La4PbN2O2 (Fm-3m)
functional: ML-HSE
estimated E_gap: 0.0 eV

Cs3CeU2S6 (C2/m)
functional: ML-r2SCAN+rVV10
remark: without LO-TO splitting
highest-frequency Γ mode without LO–TO splitting: 269 cm^-1

CaSnO3/YInO3 heterostructure, strained to Ba0.5Pb0.5Zr0.25Sn0.75O3 (001)
functional: an ML model of a dielectric-dependent hybrid + spin-orbit coupling
remark: this method failed a lab check
conduction band offset (second layer relative to the first layer): 1.1 eV

a-(Ta2O5)0.439(ZrO2)0.432(WO3)0.129
functional: ML-r2SCAN+rVV10
remark: a learned potential made the glass
density: 6.9 g/cm³

a-Si0.94Hf0.06O1.11N0.6
functional: ML-r2SCAN+rVV10
remark: a learned potential made the glass
E: 128 GPa

a-AlO1.17N0.22
functional: ML-r2SCAN with HSE06's shift
remark: a learned potential made the glass; this method failed a lab check
estimated Tauc-plot optical bandgap: 4.9 eV

La8Mg7Pd2Pt7(121) surface (Pmm2)
functional: ML-r²SCAN
E_ads(H) from r2SCAN: -0.7 eV

amorphous Mo60Y36Pd4 oxynitride with 58% N
functional: ML-r2SCAN+rVV10
remark: a learned potential made the glass
density: 5.7 g/cm³